Neural-network predictions for real and hypothetical materials.

When the Ca(110) [Fm-3m]/NdScO3(100) [Pnma] interface is calculated with ML-r2SCAN+rVV10 with HSE06 band edges (remark: this method failed a lab check; 4f levels left out), the electron injection barrier is 1.45 eV.

We ran ML-r2SCAN on the (110) V2Al5Ge surface (P4/mmm) and found that its γ_surf is 1.55 J/m^2.

We ran ML-r2SCAN on In0.64Ga0.25Al0.11Ox glass (remark: a learned potential made the glass) and found that its ε(0) is 14.3.

When MgPdSi (Pnma) is calculated with ML-r2SCAN, the G-modulus is 38.9 GPa.

We ran ML-r2SCAN+rVV10 on amorphous Si97Ba3 oxynitride with 77% N (remark: a learned potential made the glass) and found that its ΔEf is -1.44 eV atom⁻¹.

We ran ML-r2SCAN+rVV10 on P/Te site exchange in P8Te9 (R-3m) (charge: 0) and found that its antisite pair formation energy (nearby sites) is 0.45 eV.

We ran ML-r2SCAN+rVV10 on Ba0.77Y0.23O1.11 glass (remark: a learned potential made the glass) and found that its mass density (ρ) is 5.36 g/cc.

When (N2H6)2(N2H5)2(P6O18) (P-1) is calculated with ML-r2SCAN+rVV10, the effective mass (holes) is 19.1 m_0.

When a neutral zinc vacancy defect (Vac_Zn) in Zn4Fe9Pd3 (P63/mmc) (Zn-rich) is calculated with ML-r2SCAN, the energy of formation is 1.61 eV.

We ran ML-r2SCAN+rVV10 on C28H18N4O4S4 (P-1) and found that its effective mass (holes) is 5.6 m_0.

When Pt3MgC (R-3m) is calculated with ML-r2SCAN, the electron-phonon resistivity at 300 K is 37.2 micro-ohm cm.

When a nickel interstitial defect (Ni_i) in SrCa2Sn3Te6 (P-3m1) is calculated with an ML model of the study of a defect (r2SCAN, against HSE06's band edges) (remark: further charges may be stable), the defect formation energy (DFE) with EF at the center of the band gap, under defect-favoring growth conditions is 1.28 eV.

We ran ML-r2SCAN on the (0001) surface of Zr9Mn4Si6N5 (P31m) and found that its work function is 4.08 eV.

We ran an ML model of the study of a defect (r2SCAN, against HSE06's band edges) on interstitial P in Ca3Mo2O9 (P21/m) (remark: further charges may be stable) and found that its defect formation energy (DFE) with EF at the center of the band gap, under defect-favoring growth conditions is 1.86 eV.

When the (001) Ba2NiZrS5 surface (Cmc21) (from the bulk band edges) is calculated with ML-HSE06, the valence band maximum below the vacuum level is 5.66 eV.

When IrP2 (Pnnm) is calculated with ML-r2SCAN, the E_form is -0.71 eV atom⁻¹.